At the ML-r2SCAN level, a neutral Co vacancy in Th3MnCo8 (space group R3m) (Co-rich) shows a defect formation energy of 0.72 eV.
At the ML-r2SCAN level, SeK₂Au₇ (space group Pmc2₁) shows a predicted band gap of 0.00 eV.
According to ML-r2SCAN, Sc2In3Ga3O12 (space group P1) (at 300 K) has an isotopically pure lattice thermal conductivity of 6.5 W/(m K).
At the ML-r2SCAN with HSE06's shift level, melt-quenched amorphous P–O–N (31.2 at.% P, 50.2 at.% O and 18.6 at.% N) (remark: a learned potential made the glass; this method failed a lab check) shows a predicted Tauc gap of 5.89 eV.
According to ML-r2SCAN+rVV10, a platinum(001) coating on disilicon dinitride oxide (010) (sinoite type) (remark: this method failed a lab check) has a work of separation of 2.33 J/m².
According to ML-r2SCAN, a neutral missing oxygen atom in Li₅Ru₄O₁₂ (space group C2/m) (O-rich) has a defect formation energy of 2.51 eV.
At the ML-r2SCAN with hybrid band edges level, a Sr₀.₇Y₀.₃O₁.₁₅/gallium nitride gate stack (remark: a learned potential made the glass; this method failed a lab check) shows an electron barrier of 1.22 eV.
At the ML-r2SCAN level, Sr₃ScIr₂O₉ (space group P-3m1) shows a bulk modulus of 181 GPa.